Crystal, Space group, Functional, Young's modulus [GPa]
Cs4KNaTe8, "Pnma, orthorhombic", ML-r2SCAN+rVV10, 21.0
La4GaFe3, Pmm2, ML-r2SCAN, 39.3
Mo2WOs3, "P-3m1, trigonal", ML-r2SCAN, 457
Ba3Ca8In2Sn3, P4mm, ML-r2SCAN, 42.5